Surrogate-model predictions

* LuPd (111)/RbPrSe2 (10-11) stack: surrogate r²SCAN+rVV10 (remark: this method failed a lab check: work of separation) work of separation 0.96 J/m²